Estimated by a model fitted to DFT

Calculations on As on O's site next to Hf on Sn's site in rutile SnO2 [P42/mnm] with ML-predicted HSE06 (remark: shallow levels aren't counted) yield a +3/+1 level relative to the VBM of 1.51 eV.
With ML-HSE06, we obtain for Ge in place of one Ga atom paired with Se on the O site in β-Ga2O3 (remark: shallow levels aren't counted) a location of ε(+3/+1) above the valence band edge of 0.97 eV.